These calculated values have been blurred a little, so none is exact

wurtzite GaN [P63mc], Mn on Ga's site next to interstitial H / approximate HSE06 / binding energy of the complex (positive means attraction) for Mn_Ga⁻ + Hᵢ⁺ → (Mn_Ga-Hᵢ)⁰ 0.99 eV
monoclinic HfO2 [P21/c], S on O's site next to interstitial H / approximate HSE06 (remark: S_O–H_i(+7) is lower with its parts further apart; S_O–H_i(+7) may not be converged; S_O(+8) may not be converged; a level of S_O–H_i may be missing) / binding energy of the complex (positive means attraction) for Fermi level at the host's own trapped hole's level -1.73 eV
3C-SiC [#216], Si-site P complexed with Si-site P / approximate HSE06 / binding energy of the complex (positive means attraction) for P_Si⁺ + P_Si⁺ → (P_Si-P_Si)²⁺ -0.56 eV
wurtzite AlN [P63mc], Ge on Al's site next to Y on Al's site / approximate HSE06 (remark: the host may rearrange around Ge_Al–Y_Al(-2); some electrons of Ge_Al–Y_Al(-2) may be the host's own; a lower state of Ge_Al–Y_Al(-2) may be missing) / binding energy of the complex (positive means attraction) for Ge_Al⁻ + Y_Al⁰ + e⁻ → (Ge_Al-Y_Al)²⁻ 0.24 eV